A fitted model's guesses for real and hypothetical materials (not simulated directly).

ML-r²SCAN+U run on YScFeCl6 (P-31c) finished: estimated band gap = 2.35 eV
ML-r²SCANh run on SnGe8S12 (P3) finished: estimated band gap = 2.25 eV
ML-r2SCAN meta-GGA run on Al2PtRhCo2V2 (P-4m2) finished: estimated band gap = 0.00 eV
ML-r2SCAN meta-GGA run on Ga3Mg20Si (I4/m) finished: estimated band gap = 0.00 eV
ML-r2SCAN meta-GGA run on Sr2PaN3 (Cmcm) finished: estimated band gap = 1.19 eV
ML-r2SCAN meta-GGA run on AgNiSrGe2 (I-4m2) finished: estimated band gap = 0.00 eV
ML-r²SCAN+rVV10 run on BiSnBa2As (P21/m) finished: estimated band gap = 0.04 eV
ML-r2SCAN meta-GGA run on Ti4BC2 (Cmcm) finished: estimated band gap = 0.00 eV